Surrogate-model predictions

[estimated r²SCAN+rVV10] P6222 NbSi2 (10-11) deposited on P63/mmc Tm (0001): interface separation energy = 3.44 J m⁻²
[estimated r²SCAN+rVV10] P-6m2 LiPd(10-11) on Fm-3m Co2MnAl(111): interface separation energy = 3.16 J m⁻²
[estimated r²SCAN+rVV10] Fm-3m Ir (110) deposited on Pm-3m PrMg (100): interface separation energy = 4.76 J m⁻²
[estimated r²SCAN+rVV10] film of Al (001) on MoB (110) (α-MoB structure) (remark: this method has passed no lab check, and failed one on pairs that react): work of interfacial separation per unit area = 3.05 J m⁻²
[estimated r²SCAN+rVV10] Fm-3m YSb (100) deposited on Im-3m Ta (100): interface separation energy = 2.07 J m⁻²
[estimated r²SCAN+rVV10] P6/mmm YCo5 (0001) deposited on P63/mmc Zn (0001): interface separation energy = 3.41 J m⁻²
[estimated r²SCAN+rVV10] film of Zr (0001) on SrMoO3 (110) (cubic perovskite structure) (remark: this method has passed no lab check, and failed one on pairs that react): work of interfacial separation per unit area = 3.29 J m⁻²
[estimated r²SCAN+rVV10] P6/mmm HfB2 (0001) deposited on R-3c LaAlO3 (10-14) (remark: this method failed a lab check: work of separation): interface separation energy = 2.37 J m⁻²
[estimated r²SCAN+rVV10] Pm-3m HoTl (100) deposited on Fd-3m LiGa (111): interface separation energy = 1.75 J m⁻²
[estimated r²SCAN+rVV10] P63/mmc Ho (10-10) deposited on R-3m Ca2PI (0001) (remark: this method failed a lab check: work of separation): interface separation energy = 0.5 J m⁻²
[estimated r²SCAN+rVV10] Fm-3m Pt(111) on Fm-3m PbF2(111) (remark: this method failed a lab check: work of separation): interface separation energy = 0.78 J m⁻²
[estimated r²SCAN+rVV10] P63/mmc NiAs (10-11) deposited on P-3m1 Ag2F (10-10): interface separation energy = 1.74 J m⁻²